Crystal  Symmetry  Theory  Reflectance (450 nm) [%]
Pt₇Tl₅TiSm₃  P3̄  ML-r2SCAN  49.8
PrTi  Pbam  ML-r2SCAN  61.0
Cu₁₂EuSr₃P₆  P2  ML-r2SCAN  42.5
VCrMg₆O₈  P4/mmm  ML-r2SCAN+U  7.3
LuY₂Si₄  R3̄m  ML-r2SCAN  48.5
WAlSi₄  C2/m  ML-r2SCAN  49.8
GaIrRhHf  I4̄m2  ML-r2SCAN  47.9
Pd2Zr3  I4/mmm  ML-r2SCAN  50.4
IAl₄  Ccce  ML-r2SCAN  69.2
Sr₅Ge₆  Cmmm  ML-r2SCAN  42.4
CoOS₂  P4̄m2  ML-r2SCAN+rVV10  40.5
SnRuBaP  P4/nmm  ML-r2SCAN+rVV10  39.3
La4NbRh5  P4/mmm  ML-r2SCAN  49.1
Al₃CoSc₂  P6₃/mmc  ML-r2SCAN  51.6
PtHfSe  P6₃mc  ML-r2SCAN  39.9
Sc₄La₄Se₃S₄  P3₁21  ML-r2SCAN+rVV10  23.1
Fe₁₄Ga₁₃Mn₂Ti  P6̄m2  ML-r2SCAN  50.6
Pd₆AuTi  P4/mmm  ML-r2SCAN  64.7
Tb₂PrIn₂SiAu₃  P4/mmm  ML-r2SCAN  50.8
MgPdY  P4/nmm  ML-r2SCAN  49.3
RuScGe₃  Pm3̄m  ML-r2SCAN  52.9
CrMn₂Si  P2₁2₁2₁  ML-r2SCAN  50.7
MnNb₁₀Si₄Ir₁₅  R3̄m  ML-r2SCAN  55.3
Ca6AlHg2Ge6  Cm  ML-r2SCAN  50.2